{"formula": "ZrScNb7Ni7F63", "sg": "C2/c", "case": "Sn on Nb's site", "xc": "ML-hybrid DFT (HSE06)", "remark": "further charges may be stable", "transition level above valence band (+1/0) [eV]": 0.1}
{"formula": "1L-ZrSe2 supported on TiN(100)", "xc": "ML-r2SCAN+rVV10 with HSE06 band edges", "remark": "this method failed a lab check", "electron barrier [eV]": 0.2}
{"formula": "P2/c GdTaO4(001)/R-3c IrF3(01-12) interface", "xc": "ML-r2SCAN+rVV10 with HSE06 band edges", "remark": "4f levels left out", "valence offset (film less substrate) [eV]": -1.8}
{"formula": "CaHf4CrSe3", "sg": "P4/nmm", "xc": "ML-DFT (r2SCAN)", "bulk modulus [GPa]": 77}
{"formula": "Ti3MoC4(01-18) surface", "sg": "R-3m, No. 166", "xc": "ML-DFT (r2SCAN)", "adsorption energy of H by r2SCAN [eV]": -0.3}
{"formula": "ScB21AsC8", "sg": "P6_3mc, No. 186", "xc": "ML-DFT (r2SCAN)", "energy of formation [eV per atom]": -0.1}
{"formula": "glassy Si29.2B13.1O17.3N40.4", "xc": "ML-r2SCAN+rVV10", "remark": "a learned potential made the glass", "Young's modulus [GPa]": 177}
{"formula": "CaYF5(010) surface", "sg": "P2_1/c, No. 14", "case": "from the bulk band edges", "xc": "ML-hybrid DFT (HSE06)", "ionization potential [eV]": 10.0}
{"formula": "SrHfSnS5", "sg": "Imma", "xc": "ML-r2SCAN+rVV10", "mean linear thermal expansion at 300 K [ppm/K]": 10}
{"formula": "Os(0001) in contact with Ti-terminated orthorhombic perovskite-structured CaTiO3(010)", "xc": "ML-r2SCAN+rVV10 with HSE06 band edges", "electron barrier [eV]": 0.7}
{"formula": "Fd-3m MgCu2(111)/P2_1/c Ba2TiO4(001), lattice match 2", "xc": "ML-r2SCAN+rVV10", "remark": "this method failed a lab check", "work of separation [J/m²]": 1.0}
{"formula": "Zr3VRu4", "sg": "P4/mmm, No. 123", "xc": "ML-DFT (r2SCAN)", "energy of formation [eV per atom]": -0.5}
{"formula": "glassy Si25.7Zn6.5B4O63.8", "xc": "ML-r2SCAN with HSE06's shift", "remark": "a learned potential made the glass; this method failed a lab check", "estimated Tauc gap [eV]": 5.4}
{"formula": "glassy Hf33.2Sr2.1O56.9N7.8", "xc": "ML-r2SCAN+rVV10", "remark": "a learned potential made the glass", "density [g/cm³]": 9.3}
{"formula": "BaEr2Si3O10", "sg": "P2_1/m, No. 11", "xc": "ML-hybrid DFT (HSE06)", "remark": "4f levels left out", "estimated band gap [eV]": 6.7}
{"formula": "glassy germanium-arsenic-selenium (10 at.% Ge, 28 at.% As and 62 at.% Se)", "xc": "ML-DFT (r2SCAN)", "remark": "a learned potential made the glass", "static dielectric constant": 10}
{"formula": "stack with a mixed oxide of actinium (50%) and cerium (50%) between amorphous SiO2 and amorphous HfO2", "xc": "ML-DFT (r2SCAN)", "remark": "a learned potential made the glass; this method failed a lab check; the HfO2 is largely crystalline", "threshold shift [V]": -0.54}
{"formula": "Ni3Be on HfO2, with 7 O/nm² at the interface", "xc": "ML-DFT (r2SCAN)", "remark": "a learned potential made the glass", "unrelaxed work of separation [J/m²]": 3.6}
{"formula": "BaCuLuLaO6", "sg": "P21", "case": "temperature: 300", "xc": "ML-DFT (r2SCAN)", "mean lattice thermal conductivity with one isotope of each element at 300 K by the Boltzmann equation in r2SCAN [W/(m K)]": 2.5}
{"formula": "CoNiGaAs", "sg": "Pmn2_1, No. 31", "xc": "ML-DFT (r2SCAN)", "shear modulus [GPa]": 73}
{"formula": "FeMnMg(100) surface", "sg": "Pnnm, No. 58", "xc": "ML-DFT (r2SCAN)", "work function [eV]": 3.6}
{"formula": "CdP2", "sg": "P4_32_12, No. 96", "case": "carbon replacing phosphorus", "xc": "an ML model of the study of a defect (r2SCAN, against HSE06's band edges)", "remark": "further charges may be stable", "defect's formation energy in mid-gap, under the growth that favours it [eV]": 2.2}
{"formula": "Ti2SnSiO8", "sg": "I-4, No. 82", "xc": "ML-DFT (r2SCAN)", "bulk modulus [GPa]": 218}
{"formula": "Zr4PbC3", "sg": "P6_3/mmc, No. 194", "case": "neutral vacant carbon site, C-rich conditions", "xc": "ML-DFT (r2SCAN)", "defect formation energy [eV]": 2.5}